According to ML-r2SCAN+rVV10, Pr2Dy6Br5F15 [P21/m] has a conduction-band effective mass of 3.3 m_e. According to ML-r2SCAN+rVV10, C10H14Cl4CoN4 [#15] has a conduction-band effective mass of 20.1 m_e. At the ML-r2SCAN+U level, Li4AlPaO6 [C2] shows a conduction-band effective mass of 32 m_e. At the ML-DFT-r2SCAN level, AlAgGeSe4 [#2] shows a conduction-band effective mass of 0.52 m_e. At the ML-r2SCAN+rVV10 level, C16H15NOS [#1] shows a conduction-band effective mass of 5.9 m_e. At the ML-r2SCAN+rVV10 level, HgAl2O4 [P21/c] shows a conduction-band effective mass of 0.44 m_e. According to ML-r2SCAN+rVV10, Bi2Rb2K3Au [#156] has a conduction-band effective mass of 0.163 m_e. According to ML-DFT-r2SCAN, Ti6Bi7LaO24 [#14] has a conduction-band effective mass of 1.33 m_e.